Quick answer: CuNiO₃ has a room-temperature ML-estimated thermal conductivity of 0.083 W/(cm K).
Similarly, the ML-estimated thermal conductivity λ of Li(NiTe)2 is 36.4 W/mK.
The accepted ML-estimated thermal conductivity of NbNiSn is 4.5 W/(m K).
PtRhP exhibits an ML-estimated heat conductivity of 7.2 W/(m K).
NiSF₈ (ML-estimated total thermal conductivity: 0.34 W/(m K))
The ML-estimated total thermal conductivity shown by KLi3WO5 is 1.5 W m⁻¹ K⁻¹.
- HfS0.29Se1.71: ML-estimated room-temperature thermal conductivity ~ 6.9 W/(m K)
The ML-estimated thermal conductivity k of ZnGeCl6 has a value of 1.70 W/mK.